Estimates, from a fitted model

ML-estimated atomic volume Ω [Å³]:
SnTh: 30.4
Ag$_{2}$U: 20.7
PaI$_{0.3}$Br$_{2.7}$O: 28.5
Pd$_{3}$Th$_{2}$Pr: 24.1
Cs₂UFe₃S₄.₂O₁.₈ (space group Fmmm): 23.8
PuAl4: 19.04
ThCs$_{2}$P$_{2}$O$_{8}$: 17.75
ThNaCsF$_{6}$: 17.54
Ni$_{7}$UY$_{4}$O$_{16}$: 11.56
ThSrSi$_{2}$O$_{7}$: 13.63
PaAgF6: 15.21
Pu2Te4Br2O11: 17.60
Yb$_{12}$Th: 39.9
PuNa₂Cl₆: 28.0
U$_{3}$Cs$_{2}$Br$_{4}$O$_{20}$: 17.87
TaPu: 21.1